Predictions of a model fitted to DFT for real and hypothetical materials

With ML-r²SCAN, we obtain for the interface between LuB2 and Ge(111) an interfacial energy γ of 1.00 J/m².
Calculations on LuScSCl3 [P2_1/c] with ML-HSE06 yield an electronic contribution to the dielectric constant of 5.00.